Learned estimates of DFT results for real and hypothetical materials (not simulated directly).

[ML-r2SCAN with HSE06 band edges] ZrSn₇O₁₆ in Immm, Sn vacancy, under the most favorable growth conditions for the defect (remark: further charges may be stable): defect formation energy at the valence band maximum (q = +1) = 7.07 eV